Estimates for ideal, clean interfaces

{"formula": "Os(0001)/TlAgTe(001) interface", "xc": "estimated r2SCAN+rVV10", "remark": "this method failed a lab check: work of separation", "ideal work of separation [J m⁻²]": 2.1}
{"formula": "Pm-3m TmAu(110) on I-42d SiO2(101)", "xc": "estimated r2SCAN+rVV10", "remark": "this method failed a lab check: work of separation", "ideal work of separation [J m⁻²]": 2.7}
{"formula": "Ni3Sn4(001)/SrAu2O4(100) interface", "xc": "estimated r2SCAN+rVV10", "remark": "this method failed a lab check: work of separation", "ideal work of separation [J m⁻²]": 2.5}
{"formula": "CsAuCl3(112)/GaP(110) interface", "xc": "estimated r2SCAN+rVV10", "ideal work of separation [J m⁻²]": 0.4}
{"formula": "P4/nmm Ba2OTe(001) on R-3c GaF3(01-12)", "xc": "estimated r2SCAN+rVV10", "ideal work of separation [J m⁻²]": 0.5}
{"formula": "LaCd(100)/RbF(100) interface", "xc": "estimated r2SCAN+rVV10", "remark": "this method failed a lab check: work of separation", "ideal work of separation [J m⁻²]": 0.7}
{"formula": "Mo2B(101) covered by Ba(110)", "xc": "estimated r2SCAN+rVV10", "remark": "this method has passed no lab check, and failed one on pairs that react", "ideal work of separation [J m⁻²]": 2.1}
{"formula": "Ag2F(10-10)/CoAl(110) interface", "xc": "estimated r2SCAN+rVV10", "ideal work of separation [J m⁻²]": 2.2}
{"formula": "CdTe(110)/Ag2O3(110) interface", "xc": "estimated r2SCAN+rVV10", "ideal work of separation [J m⁻²]": 2.1}
{"formula": "SiC2N4(100)/NaF(100) interface", "xc": "estimated r2SCAN+rVV10", "ideal work of separation [J m⁻²]": 0.2}
{"formula": "MgTe(11-20)/PtS(101) interface", "xc": "estimated r2SCAN+rVV10", "ideal work of separation [J m⁻²]": 0.7}
{"formula": "Co2B(101)/HfH2(101) interface", "xc": "estimated r2SCAN+rVV10", "ideal work of separation [J m⁻²]": 3.5}
{"formula": "IrSi(101)/Xe(100) interface", "xc": "estimated r2SCAN+rVV10", "remark": "this method failed a lab check: work of separation", "ideal work of separation [J m⁻²]": 0.2}
{"formula": "Rh(111)/BiOCl(001) interface", "xc": "estimated r2SCAN+rVV10", "remark": "this method failed a lab check: work of separation", "ideal work of separation [J m⁻²]": 0.6}
{"formula": "SrS2(112)/ScF3(100) interface", "xc": "estimated r2SCAN+rVV10", "ideal work of separation [J m⁻²]": 1}
{"formula": "Nb3Pt(111)/CrSb(0001) interface", "xc": "estimated r2SCAN+rVV10", "ideal work of separation [J m⁻²]": 3.5}
{"formula": "Li2Se(110)/PrAlO3(11-20) interface", "xc": "estimated r2SCAN+rVV10", "ideal work of separation [J m⁻²]": 1.2}
{"formula": "Y5Ge3(10-10)/KCl(100) interface", "xc": "estimated r2SCAN+rVV10", "remark": "this method failed a lab check: work of separation", "ideal work of separation [J m⁻²]": 0.6}
{"formula": "P-43m Cu3TaS4(100) on Cmcm Gd3NbO7(010)", "xc": "estimated r2SCAN+rVV10", "ideal work of separation [J m⁻²]": 0.9}
{"formula": "In(101) on Nb2C(01−11) (anti-CdI2 structure)", "xc": "estimated r2SCAN+rVV10", "remark": "this method has passed no lab check, and failed one on pairs that react", "ideal work of separation [J m⁻²]": 2.4}
{"formula": "PtS(101)/CdP2(010) interface", "xc": "estimated r2SCAN+rVV10", "ideal work of separation [J m⁻²]": 0.7}
{"formula": "AuSn(10-10)/Sr2Sn(001) interface", "xc": "estimated r2SCAN+rVV10", "remark": "this method failed a lab check: work of separation", "ideal work of separation [J m⁻²]": 1.5}
{"formula": "Hf2Ge(112)/Ti3SiC2(0001) interface", "xc": "estimated r2SCAN+rVV10", "ideal work of separation [J m⁻²]": 4.4}
{"formula": "Tc(10-11)/IrSi(011) interface", "xc": "estimated r2SCAN+rVV10", "ideal work of separation [J m⁻²]": 4.2}
{"formula": "RbO(001)/cubic GaN(110) interface", "xc": "estimated r2SCAN+rVV10", "ideal work of separation [J m⁻²]": 0.4}
{"formula": "PdCu3(100)/YB4(001) interface", "xc": "estimated r2SCAN+rVV10", "ideal work of separation [J m⁻²]": 3.1}
{"formula": "DyH2(110)/B6P(10-11) interface", "xc": "estimated r2SCAN+rVV10", "remark": "this method failed a lab check: work of separation", "ideal work of separation [J m⁻²]": 2.4}
{"formula": "ZrW2(110)/ErMg(110) interface", "xc": "estimated r2SCAN+rVV10", "ideal work of separation [J m⁻²]": 3.6}
{"formula": "V3Sn(100)/Nb5Ge3(110) interface", "xc": "estimated r2SCAN+rVV10", "ideal work of separation [J m⁻²]": 4}
{"formula": "Ta2C(01-11)/NbO(110) interface", "xc": "estimated r2SCAN+rVV10", "ideal work of separation [J m⁻²]": 2.2}
{"formula": "NiGe(111) covered by Mo(110)", "xc": "estimated r2SCAN+rVV10", "remark": "this method has passed no lab check, and failed one on pairs that react", "ideal work of separation [J m⁻²]": 4.1}
{"formula": "FeNi3(100)/BaWO4(001) interface", "xc": "estimated r2SCAN+rVV10", "remark": "this method failed a lab check: work of separation", "ideal work of separation [J m⁻²]": 1.1}